Estimated by a model fitted to DFT

| Crystal | Theory | Remark | Work per unit area to separate the interface into two free surfaces [J/m²] |
|---|---|---|---|
| tetragonal bismuth oxybromide (001)/tetragonal tungsten trioxide (001) stack | ML-predicted r2SCAN+rVV10 | - | 0.24 |
| ε-GaSe (0001)/cubic rubidium calcium fluoride (100) stack | ML-predicted r2SCAN+rVV10 | - | 0.25 |
| bcc niobium (100)/orthorhombic Ta3I7 (001) stack | ML-predicted r2SCAN+rVV10 | this method failed a lab check: work of separation | 1.01 |
| fcc silver (111)/trigonal calcium iodide (0001) stack | ML-predicted r2SCAN+rVV10 | this method failed a lab check: work of separation | 0.32 |